Read every value below as a machine-learned estimate of what the stated method would give, not as a calculation or measurement. Some random noise has been added.

Entry for a substitutional beryllium atom where TiN meets Ge (110) (remark: an idealized interface): ML-predicted DFT-r2SCAN bulk-to-interface transfer energy (dopant energy at the best interface site minus that in the semiconductor) = -0.7 eV.
ML-predicted DFT-r2SCAN best-site segregation energy (interface minus semiconductor interior) for manganese at an interstitial site in the interfacial region of NbPt₂ (relaxed from COD 1523673)/Si (110) (remark: an idealized interface): about -1.30 eV.
The entry for selenium occupying one Si site at the interface of Si (110) with an overlayer of V (bcc) (remark: an idealized interface) records the ML-predicted DFT-r2SCAN energy of segregation (dopant at the optimal interface site minus dopant in the semiconductor) as -2.46 eV.
Q: What is the ML-predicted DFT-r2SCAN best-site segregation energy for the ZrPt₃/SiGe (110) heterointerface hosting the lithium interstitial (remark: an idealized interface)? A: about -1.4 eV.
The bulk-to-interface segregation energy that ML-predicted DFT-r2SCAN assigns to zirconium at an interstitial site at the interface of SiO₁.₂₂N₀.₅₂ on Si (100) (remark: an idealized interface; a learned potential made the glass) is -0.52 eV.
System: an extra hafnium atom between lattice sites at the boundary between Ge (111) and a film of V₃Pt (remark: an idealized interface); functional: ML-predicted DFT-r2SCAN; segregation energy (dopant energy at the best interface site minus that inside the semiconductor): -2.1 eV.
Our ML-predicted DFT-r2SCAN estimate of the best-site segregation energy (interface minus semiconductor interior) for one chlorine atom in an interstitial position at the junction of Gd and Si (100) (remark: an idealized interface) is -6.7 eV.
Applied to gold at an interstitial site at the interface that Si (100) forms with Sc₀.₉Hf₀.₁O₁.₅₅ (remark: an idealized interface; a learned potential made the glass), ML-predicted DFT-r2SCAN gives the segregation energy per atom (most stable interface position minus a position inside the semiconductor) as -1.8 eV.
In this work, the dopant segregation energy for a single nitrogen atom replacing Ge at the junction of GdSi₂ and Ge (111) (remark: an idealized interface) at the ML-predicted DFT-r2SCAN level is about -3.9 eV.
With exchange and correlation described by ML-predicted DFT-r2SCAN, the segregation energy per atom (most stable interface position minus a position inside the semiconductor) for an interface between Sc₂Pt and Si (100) containing one nitrogen atom in place of a host Si atom (remark: an idealized interface) is -3.3 eV.
If you need the solute segregation energy (energy with the dopant at its preferred interface site less that with it in the semiconductor) for the zinc-on-Si substitution at the NiSi₂ (fluorite type)/SiGe (100) interface (remark: an idealized interface), ML-predicted DFT-r2SCAN gives about -0.9 eV.
For the segregation energy (final minus initial energy as the dopant leaves the semiconductor interior for the best interface site) of the zinc interstitial at the plane of contact between Pt and Ge (100) (remark: an idealized interface), ML-predicted DFT-r2SCAN yields about -2.29 eV.
[ML-predicted DFT-r2SCAN] The dopant segregation energy (best interface site relative to the semiconductor interior, negative if the interface is preferred) for the Mo_i defect where AgZn meets Si (111) (remark: an idealized interface) is -1.54 eV.
Estimated solute segregation energy (energy with the dopant at its preferred interface site less that with it in the semiconductor) for oxygen at an interstitial site at an interface site in the Si₀.₆Ca₀.₄O₁.₁₆N₀.₂₉/SiGe (100) stack (remark: an idealized interface; a learned potential made the glass) (ML-predicted DFT-r2SCAN): -0.4 eV.
At the ML-predicted DFT-r2SCAN level, the segregation energy (dopant energy at the best interface site minus that inside the semiconductor) for hafnium at an interstitial site in the interfacial region of NbGe₂/SiGe (110) (remark: an idealized interface) is -3.1 eV.
